Ca2CdAs2 (space group Cm)
functional: ML-HSE06
estimated bandgap: 1.4 eV

Ag2 Na1 Te2 Tl1 (space group P-3m1, #164)
functional: ML-r2SCAN+rVV10
modulus of rigidity: 13 GPa

Co1 Cu3 La2 (space group Pmm2, #25)
functional: ML-PBEsol
modulus of rigidity: 17 GPa

InP (indium phosphide) (space group P63mc, #186), N_i defect
functional: an ML model of the study of a defect (r2SCAN, against HSE06's band edges)
remark: further charges may be stable
defect formation energy for a midgap Fermi level, minimized over the allowed atomic chemical potentials: 3.7 eV

a-SiO2–TeO2–Al2O3 (57.5 mol% SiO2, 32 mol% TeO2, 10.5 mol% Al2O3)
functional: ML-r2SCAN+rVV10
remark: a learned potential made the glass
E_form: -2.4 eV per atom

N3 Nb1 Si1 (space group C2/m, #12), at 300 kelvin
functional: ML-r2SCAN
isotopically pure κph: 33 W m⁻¹ K⁻¹

ML phosphorene/Ir(110) interface
functional: ML-r2SCAN+rVV10 with HSE06 band edges
remark: this method failed a lab check
electron barrier height: 0.5 eV

a-B4C83H13 (mass density 2.886 g cm⁻³)
functional: ML-r2SCAN+rVV10
remark: a learned potential made the glass
elastic modulus (E): 602 GPa

In0.125Al0.5625Ga0.3125As0.9375P0.0625/GaP0.9375As0.0625 heterojunction, pseudomorphic on GaAs(001)
functional: ML-HSE06 + spin-orbit coupling
remark: this method failed a lab check
valence-band edge of the first layer above that of the second layer: 0.0 eV

Al1 Fe2 Sc1 (space group Fm-3m, #225)
functional: ML-r2SCAN, from the Fermi surface
average plasma frequency ωp: 3.9 eV

Ba3LaInAs3 (space group P1)
functional: ML-r2SCAN+rVV10
estimated bandgap: 0.0 eV

Ca2 Ge1 P4 Sn1 (space group I-4, #82), Vac_P defect, in the growth environment that most promotes this defect
functional: ML-r2SCAN with HSE06 band edges
remark: further charges may be stable
formation energy for EF in the middle of the band gap: 1.6 eV